Estimates, from a fitted model

Under ambient conditions, PrPSe₄ has an ML-estimated lattice thermal conductivity of 17 W/(m K).